These calculated values have been blurred a little, so none is exact.

For diffusion of interstitial Au in zircon-type ZrSiO4 (charge state -1), the upper bound on the migration barrier (in all three dimensions) expected from approximate DFT (r2SCAN) is about 0.56 eV.
Evaluating the upper bound on the migration barrier (in all three dimensions) for diffusion of interstitial Pd in ordered zinc-blende InGaAs2 (charge state 0) with approximate DFT (r2SCAN) gives about 0.4 eV.
Our approximate DFT (r2SCAN) estimate of the upper bound on the migration barrier (in all three dimensions) for diffusion of interstitial Ni in monoclinic HfO2 (charge state +2) (remark: At the highest saddle the closed shell isn't the lowest electronic state; If the spin changes on the way, to 2 unpaired electrons, the barrier in r2SCAN could be as low as 3.27 eV; If the spin changes on the way, to 2 unpaired electrons, the barrier in HSE06 could be as low as 3.10 eV) is 4.5 eV.
The approximate DFT (r2SCAN) value of the upper bound on the migration barrier (in all three dimensions) for diffusion of interstitial Au in rutile GeO2 (charge state +1) is about 1.5 eV.
With approximate DFT (r2SCAN), the upper bound on the migration barrier (within the (0 1 0) plane) for diffusion of interstitial Pt in ordered ferroelectric HfZrO4 (charge state 0) is about 0.56 eV.
System: diffusion of interstitial Br in rutile GeO2 (charge state +1); functional: approximate DFT (r2SCAN); upper bound on the migration barrier (in all three dimensions): about 1.63 eV.
The approximate DFT (r2SCAN) value of the upper bound on the migration barrier (in all three dimensions) for H migration by the interstitial mechanism in HfO2 (Pca21, polar orthorhombic, charge -1) is about 2.2 eV.
The approximate DFT (r2SCAN) data give the upper bound on the migration barrier (in all three dimensions) for diffusion of interstitial Sn in θ-Al2O3 (charge state +4) (remark: r2SCAN's barrier changed by +0.51 eV from the smaller supercell to the larger, so it may not be converged in the cell's size; In r2SCAN a form with the displaced host atom further from the guest, or the host further rearranged, lies up to 0.4 eV below the lowest compact form; The r2SCAN search in 100 sites also met a path whose top is at only about 1.6 eV) as about 2.6 eV.
Checked the approximate DFT (r2SCAN) upper bound on the migration barrier (within the (0 0 1) plane) for the Zr–vacancy pair moving on the Ga sublattice in β-Ga2O3 (charge state -2) (remark: r2SCAN's barrier changed by -0.36 eV from the smaller supercell to the larger, so it may not be converged in the cell's size) and got about 2.8 eV.
For a system consisting of diffusion of interstitial As in β-Ga2O3 (charge state +5) (remark: r2SCAN's barrier changed by +0.31 eV from the smaller supercell to the larger, so it may not be converged in the cell's size; In r2SCAN a form with the displaced host atom further from the guest, or the host further rearranged, lies up to 0.4 eV below the lowest compact form), the approximate DFT (r2SCAN) upper bound on the migration barrier (in all three dimensions) is 2.09 eV.
The short answer is that the approximate DFT (r2SCAN) upper bound on the migration barrier (in all three dimensions) for the Ta–vacancy pair moving on the Hf sublattice in polar orthorhombic HfO2 (charge state -3) is 4.63 eV.
Result for diffusion of interstitial Pt in α-quartz SiO2 (charge state 0), approximate DFT (r2SCAN) level, upper bound on the migration barrier (in all three dimensions): about 1.74 eV.
Approximate DFT (r2SCAN) puts the upper bound on the migration barrier (in all three dimensions) for diffusion of interstitial Pt in 4H-SiC (charge state +2) at 2.97 eV.
Modelling Fe migration by the vacancy mechanism in La2O3 (P-3m1, hexagonal, on La's site, paired with a vacancy of La, charge -3, unpaired electrons: 5) with approximate DFT (r2SCAN), one finds that the upper bound on the migration barrier (in all three dimensions) is about 2.0 eV.
